These calculated values have been blurred a little, so none is exact

At the approximate r²SCAN level, K hopping between interstitial positions in α-quartz silicon(IV) oxide [P3221] (+1 charge state) shows a barrier to migration in the [0 0 1] direction of 0.05 eV.

At the approximate HSE level, an O vacancy (V_{O}) in ordered Hf0.5Zr0.5O2 [Pc] (an ordered alloy) shows an E_CBM - E(1+/0) of 1.41 eV.